Pd4SnNi2Co2Fe5 (space group Cccm, no. 66) by ML-r2SCAN => shear modulus 62 GPa
(110)-oriented CdAuPtLa2 surface (space group Cmmm, no. 65) by ML-r2SCAN => work function 3.20 eV
GaN(0001) covered by Ni2Ge by ML-r2SCAN => interface energy 1.69 J/m²
SrYb(OH)2Cl2 (space group C2/m), (60-1) surface, from the bulk band edges by ML-HSE06 => ionization energy 4.03 eV
Cd4HgTe5 (space group R3m, no. 160) by ML-r2SCAN => mean lattice thermal conductivity with one isotope of each element at 300 K by the Boltzmann equation in r2SCAN 1.53 W/(m K)
NiAs2O6 (space group P-1, no. 2) by ML-r2SCAN+U (remark: without LO-TO splitting) => top optical phonon 885 cm-1
Pd4NiCo (space group C2/m, no. 12) by ML-r2SCAN => bulk modulus 183 GPa
(001)-oriented BiRhMg3 surface (space group Pmma, no. 51) by ML-r2SCAN => work function 3.90 eV
Mn2SiO5 (space group C2/c), (001) surface by an ML model of the study of adsorption in HSE06 (starting from r2SCAN's structures) => adsorption energy of H by HSE06 -1.35 eV
WRe15N8 (space group Cm, no. 8) by ML-r2SCAN => bulk modulus 367 GPa
(101)-oriented GaCo4Ni3 surface (space group P4/mmm, no. 123) by ML-r2SCAN => work function 4.47 eV
GaPd2Mg3 (space group P4/mmm, no. 123) by ML-r2SCAN => energy of formation -0.53 eV/atom
CrCo (space group Pnma, no. 62) by ML-r2SCAN, quasi-harmonic to first order => mean linear thermal expansion at 300 K by r2SCAN 12.4 10⁻⁶/K
amorphous Si33Ge14S53 by an ML model of a learned potential => density 2.09 g/cm³
CaRb2Ge4O10 (space group P-1, no. 2) by ML-HSE06 => predicted band gap 4.93 eV
K2RbNaZn12O14 (space group Pm), K vacancy, in the growth that favours it most by ML-r2SCAN with HSE06 band edges (remark: further charges may be stable) => formation energy with Fermi level in mid gap 0.78 eV
Si(110) covered by Ni2Ga3 by ML-r2SCAN => interface energy 0.88 J/m²
ScC3Bi4 (space group R3m, no. 160), paired Bi-on-C and C-on-Bi antisites, charge: 0 by ML-r2SCAN => energy to exchange two nearby atoms 3.08 eV
In3V2NbO12 (space group Pban, no. 50) by ML-r2SCAN => bulk modulus 133 GPa
In0.0625Al0.75Ga0.1875Sb/AlAs0.125Sb0.875 on InAs0.5P0.5(001) by ML-HSE06 with spin–orbit coupling (remark: this method failed a lab check) => electron barrier from the first layer into the second -0.01 eV
(001)-oriented BiSnIr2Ca surface (space group P21/m, no. 11) by ML-r2SCAN => work function 3.79 eV
TlLiBr4 (space group I-4, no. 82) by ML-r2SCAN+rVV10 => mean electron mass 0.61 m_e
La5RhAu2 (space group Pbam) by ML-r2SCAN => shear modulus 13.4 GPa
melt-quenched amorphous 86HfO2-14SiO2 (mol%) by ML-r2SCAN with HSE06's shift (remark: a learned potential made the glass; this method failed a lab check) => predicted Tauc gap 5.60 eV